Estimates for ideal, clean interfaces

Within estimated r2SCAN+rVV10, P2/c InNbO4(010) on Pnma ScAlO3(100) is found to have an ideal work of separation (W_sep) of 1.45 J/m².
Within estimated r2SCAN+rVV10, a film of V8N(100) on LiZn(100) is found to have an ideal work of separation (W_sep) of 2.67 J/m².
Within estimated r2SCAN+rVV10, a film of ScB2(10-11) on cubic CdSe(100) (remark: this method failed a lab check: work of separation) is found to have an ideal work of separation (W_sep) of 1.26 J/m².
Within estimated r2SCAN+rVV10, Pm-3m ZrRh3(100) on F-43m HfPdSn(100) (remark: this method failed a lab check: work of separation) is found to have an ideal work of separation (W_sep) of 3.88 J/m².
a film of LuRh2(100) on ZrS2(0001) was studied in estimated r2SCAN+rVV10 (remark: this method failed a lab check: work of separation), where its ideal work of separation (W_sep) equals 1.71 J/m².
a film of MnAs(10-10) on Pd4Se(110) was studied in estimated r2SCAN+rVV10, where its ideal work of separation (W_sep) equals 2.54 J/m².
I-42d CdSnP2(100) on Pm-3m BaSnO3(100) was studied in estimated r2SCAN+rVV10, where its ideal work of separation (W_sep) equals 1.01 J/m².
P-62m NaO(10-10) on P63mc CuI(11-20) was studied in estimated r2SCAN+rVV10, where its ideal work of separation (W_sep) equals 0.68 J/m².
a film of Ta(110) on ZnWO4(010) was studied in estimated r2SCAN+rVV10 (remark: this method failed a lab check: work of separation), where its ideal work of separation (W_sep) equals 2.18 J/m².
a film of Pd(100) on In(101) was studied in estimated r2SCAN+rVV10, where its ideal work of separation (W_sep) equals 3.55 J/m².
a film of NbRh3(111) on KI(110) was studied in estimated r2SCAN+rVV10 (remark: this method failed a lab check: work of separation), where its ideal work of separation (W_sep) equals 0.86 J/m².
Within estimated r2SCAN+rVV10, I4/mcm CuAl2(211) on P63/mmc C(0001) is found to have an ideal work of separation (W_sep) of 0.31 J/m².
a film of ZnGa2Se4(100) on Ba3GeO(010) was studied in estimated r2SCAN+rVV10, where its ideal work of separation (W_sep) equals 0.85 J/m².
Within estimated r2SCAN+rVV10, a Ta(110) coating on TaN(001) (rock salt structure) (remark: this method has passed no lab check, and failed one on pairs that react) is found to have a separation work of 3.48 J/m².
a film of Cr3C(011) on CaTiO3(100) was studied in estimated r2SCAN+rVV10 (remark: this method failed a lab check: work of separation), where its ideal work of separation (W_sep) equals 2.6 J/m².
a film of Co2Si(100) on La2SiO5(100) was studied in estimated r2SCAN+rVV10 (remark: this method failed a lab check: work of separation), where its ideal work of separation (W_sep) equals 1.63 J/m².